# Predictions of a model fitted to DFT for real and hypothetical materials (not first-principles results)

| compound | symmetry | method | atomisation energy per atom including spin-orbit effects [eV atom⁻¹] |
|---|---|---|---|
| Ba3Sr3AuGa2 | Imm2 | ML-r2SCAN | 2.6 |